Estimates, from a fitted model

For each compound: ML-estimated band gap [eV]; ML-estimated thermal conductivity [W/(m K)]; ML-estimated shear modulus [GPa]; ML-estimated average atomic volume [Å³]; ML-estimated hardness [GPa]
P4/nmm LaSbTe2O is 0.63, 1.2, 22.0, 27.0, 1.77
CrSi0.8Pd0.2Te3 is 0.31, 1.2, 18.9, 26.5, 2.60
Gd2MgSe4 is 2.5, 2.0, 20.5, 27.6, 2.50
CsYbCdS3 is 2.7, 1.3, 16.5, 27.6, 2.12
KLuClO4F is 6.3, 1.2, 16.7, 15.85, 1.86
GeSb is 0.63, 18, 23.7, 26.3, 1.05
CsI0.25V0.75O3 is 3.0, 1.0, 13.5, 19.46, 2.23
BaLaY3Sc2S10 is 1.9, 1.2, 35.7, 23.2, 3.60
Zn3FeO6 is 1.8, 3.4, 37.8, 11.66, 6.0
BaHf0.6Zr0.4N2 is 2.0, 3.1, 46.5, 17.76, 7.8
CuPN3 is 2.9, 10, 72, 10.18, 10.3
LiSnBi3S6 is 1.0, 0.68, 21.3, 24.0, 1.16
As0.94P0.06 is 0.69, 3.9, 24.2, 22.6, 2.02
BaAl2Au2O7 is 2.6, 3.0, 33.1, 14.75, 7.0
CsYb0.75Y0.25Se2 is 2.1, 1.0, 18.5, 31.8, 1.61
Er3Y2Li3O9 is 5.6, 2.2, 66, 12.68, 6.9
KRb2Dy2S6Sb is 2.5, 0.8, 20.2, 27.8, 1.81
Mg0.4Fe1.6O3 is 2.0, 8, 74, 10.41, 9.3
Ge4RuP4 is 1.5, 6.9, 71, 17.85, 8.7
trigonal KLiCdS2 (P-3m1) is 2.9, 2.2, 20.7, 22.8, 1.40
monoclinic RhI2.4Br0.6 (C2/m) is 1.2, 1.3, 11.3, 31.4, 1.55
Cu3Li2H18Si16O18 is 3.4, 2.7, 15.6, 12.93, 4.02
Ni0.98Co0.02Cr2O4 is 2.9, 7.4, 61, 10.17, 11.6
Eu2Ge5N8 is 2.2, 10, 78, 13.44, 12.8